Estimates, from a fitted model

# ML-estimated forbidden gap [eV]; ML-estimated volume per atom [Å³ per atom]; ML-estimated Debye temperature Θ_D [kelvin]; ML-estimated thermal conductivity [W/(m K)]
Li$_{0.98}$Al$_{0.02}$SiB$_6$, 2.28 8.94 1127 20.3
LiPrSe2 [R-3m], 2.39 24.6 245 1.72
Al$_2$SiSnS$_6$, 2.64 22.6 276 1.17
Na3VSe4, 1.70 25.2 173 0.84
Cu$_{0.1}$N$_{0.9}$, 3.42 14.13 218 2.93
In$_{1.1}$Cu$_{1.09}$Se$_{1.91}$, 1.02 24.2 224 5.1
Cs$_{1.85}$K$_{0.15}$Te$_4$Cd$_3$, 2.37 37.4 126 0.438
Al$_{0.4}$Ga$_{0.6}$As [F-43m, #216], 1.94 22.6 352 14.5
In$_{0.87}$Ni$_{0.13}$BiO$_4$, 2.03 12.99 363 7.3
Sb$_{0.5}$V$_{0.5}$OsS, 0.56 16.59 338 5.8
KCr(PS3)2, 1.83 22.9 225 1.69
BaZrO$_{1.18}$Se$_{1.82}$, 1.80 22.6 265 1.67
NdCsHfS$_4$, 2.21 28.1 222 1.00
Ir$_{0.3}$Sn$_{0.7}$O$_2$ [P4$_2$/mnm, #136], 1.49 11.63 477 21.8
TiCl$_{0.95}$I$_{0.05}$O, 1.97 17.50 292 3.76
Cs$_3$InP$_{1.6}$Sb$_{0.4}$, 1.19 39.8 126 0.58
N$_{0.25}$C$_{0.75}$, 2.83 11.20 520 36.4
Mg0.06Ga1.94O3 [C2/m], 4.96 10.44 560 11.9
Li9Sb3OsSe2S9, 1.30 20.0 259 1.08
Rb$_3$Bi$_2$Br$_6$Cl$_3$, 2.59 35.3 137 0.267
Rb$_2$PdO$_2$, 1.93 18.30 272 2.22
Sb$_{0.31}$Er$_{0.69}$SI, 1.98 31.3 159 0.77
Cs2Si3(BiS5)2, 2.13 26.9 193 0.60
Si(Mg$_2$O$_3$)$_2$, 7.89 9.93 795 7.2
Te$_{0.95}$O$_{0.05}$I, 1.09 38.7 121 0.60
K$_2$ZnH$_4$, 4.96 16.87 295 2.03
BeH$_2$SO$_4$, 7.70 10.06 461 3.02
Li$_2$O$_{4.4}$Se$_{0.6}$Sn$_2$, 2.73 12.47 406 3.31
AgAlSe$_2$O$_8$, 3.74 12.97 347 1.90
Ba0.12Ca2.88MgO4, 6.30 13.03 624 5.9
SrCa$_4$Al$_6$Sn$_6$Se$_{20}$, 1.98 26.5 215 0.60
Nd4Cr6Cd3Se18, 0.81 23.0 232 1.28